Every entry in this file is a machine-learned estimate of what the listed functional would return, not a calculated or measured result. Some random noise has been added.

Estimated work of separation for an interface holding an amount of C equivalent to 0.86 ML between Mo(110) and rock salt-type NbC(001) (remark: not checked against measurements) (ML-r2SCAN): 1.7 J/m².
Density functional theory with ML-r2SCAN puts the impurity-modified work of separation for Al(111) in contact with YB6(111) (calcium hexaboride structure) across an interface containing S at a coverage of 0.85 ML (remark: not checked against measurements) at 1.1 J/m².
ML-r2SCAN+rVV10 predicts the interfacial work of separation (both surfaces relaxed, impurity retained by the one that binds it more strongly) for In(101) deposited over 1/2 ML of S on fluorite-type NiSi2(110) (remark: this method has passed no lab check, and failed one on pairs that react) to be 1.05 J/m2.
When Sn(100) deposited over 1.2e15 atoms/cm² of C on B-type pentoxide-type Ta2O5(100) (remark: not checked against measurements) is treated with ML-r2SCAN, the work of adhesion (energy per area to part the interface into relaxed surfaces, leaving the impurity where the energy is lower) is 0.5 J/m².
With the ML-r2SCAN functional, the relaxed film-substrate work of separation for Fe(110) in contact with La-ended X1 oxyorthosilicate-type La2SiO5(010) across an interface containing a sheet density of 8.1e14 N atoms per cm² (remark: not checked against measurements) works out to 1.26 J/m².
